ZrPdB (#65) / ML-DFT-r2SCAN / imaginary part of the dielectric function at 633 nm: 19.2
Cr2FeAg (#71) / ML-DFT-r2SCAN / imaginary part of the dielectric function at 633 nm: 20.5
Nb6RhSb (#200) / ML-DFT-r2SCAN / imaginary part of the dielectric function at 633 nm: 35.5
Sr2PtGa (#38) / ML-DFT-r2SCAN / imaginary part of the dielectric function at 633 nm: 10.5
Th2Zr2ScSe7 (#14) / ML-DFT-r2SCAN / imaginary part of the dielectric function at 633 nm: 4.5
Ba2Ir4SbAs3 (#115) / ML-DFT-r2SCAN / imaginary part of the dielectric function at 633 nm: 13.1
Hf18Mn2Zn15Pd7 (#31) / ML-DFT-r2SCAN / imaginary part of the dielectric function at 633 nm: 23.1
Ba2RhMg (P63/mmc) / ML-r2SCAN+rVV10 / imaginary part of the dielectric function at 633 nm: 12.2